Within ML-r²SCAN+U+rVV10, NH4Mo(NH3)O(PO4) (P2_1) is found to have a shear modulus G of 17.9 GPa.
Within ML-HSE06 on a learned potential's paths, Pd vacancy migration in Pd3As2O8 (P2_1) (ion charge: 2, path: the easiest) is found to have a diffusion barrier of 1.46 eV.
Within ML-HSE06+SOC, an AlAs/Al0.0625Ga0.9375As0.5P0.5 heterostructure, (001) orientation, at the in-plane lattice constant of GaAs (remark: this method failed a lab check) is found to have a CBO (Al0.0625Ga0.9375As0.5P0.5 relative to AlAs) of 0.18 eV.
Gd4MgNiO8 (P2_1/c) was studied in ML-r²SCAN+U, where its formation energy from the elements equals -3.28 eV per atom.
Within ML-r²SCAN, LiBiGe2S6 (C2/c) is found to have a formation energy from the elements of -0.55 eV per atom.
The (0001) surface of Pd8Th27N24 (R32) was studied in ML-RPBE, where its E_ad of H using RPBE equals -0.43 eV.
Within ML-r²SCAN, amorphous Co73Zr11B16 alloy (remark: a learned potential made the glass) is found to have a formation energy of -0.04 eV per atom.
Within ML-r²SCAN, ScAl3 (P6_3/mmc) is found to have an estimated bandgap energy of 0.00 eV.
Within ML-DD-RSH-CAM, N at the O position in SrAu2O4 (I4_1/a) (remark: further charges may be stable) is found to have a (0/1-) defect level above the top of the valence band of 3.15 eV.
Within ML-r²SCAN+rVV10, P21/c As2Se3(010) on Cmce Ba2PdF6(111) (remark: this method failed a lab check) is found to have an interfacial work of separation of 0.33 J/m^2.
Nb0.9Ga0.1O2.4 on InGaAs2 was studied in ML-r²SCAN with hybrid band edges (remark: a learned potential made the glass; this method failed a lab check), where its conduction-edge offset (Nb0.9Ga0.1O2.4 minus InGaAs2) equals 1.46 eV.
La4Ti3InTe2Se8 (P2/m) was studied in ML-r²SCAN+rVV10, where its bare plasma frequency ω_pl equals 1.07 eV.
Ge2SeTe2 (Cc) was studied in ML-r²SCAN+rVV10, where its bulk elastic modulus equals 12.9 GPa.
Within ML-r²SCAN, the BeTe(001)/Pt3In interface is found to have an energy per unit interface area of 0.49 J/m^2.
amorphous 31.6Bi2O3–42.1MgO–26.3HfO2 (mol%) was studied in ML-r²SCAN (remark: a learned potential made the glass), where its total dielectric constant (electronic + ionic) equals 20.6.
the ZnNiO2(100) surface (C2/m) was studied in ML-r²SCAN, where its VBM depth below vacuum equals 5.09 eV.
Within ML-r²SCAN+rVV10, CaLaPO (R3m) (remark: without LO-TO splitting) is found to have a top zone-centre optical mode of 382 cm-1.
Hf3ZrZnGa4Rh3 (Cmmm) was studied in ML-r²SCAN, where its shear modulus G equals 68 GPa.
K3Sc15Bi2S28 (C2/m) (T = 300 K) was studied in ML-r²SCAN, where its isotopically pure lattice thermal conductivity equals 1.55 W/m-K.
Within ML-r²SCAN with HSE06 band edges, the Si(111)/ScNi2Ga interface (remark: this method failed a lab check) is found to have an n-type barrier height of 0.29 eV.
Within ML-r²SCAN, Er2Mg2Ru (I4/mmm) is found to have a resistivity ρ at 300 K of 11.0 μΩ·cm.
Ni2VS3 (P2_1/m) was studied in ML-HSE, where its estimated bandgap energy equals 0.00 eV.
MnPo2 (Pa-3) was studied in ML-r²SCAN+rVV10, where its bulk elastic modulus equals 42.3 GPa.
Within ML-r²SCAN+rVV10, a-Nb44H24C26N6 (mass density 1.830 g cm⁻³) (remark: a learned potential made the glass) is found to have a formation energy of -0.25 eV per atom.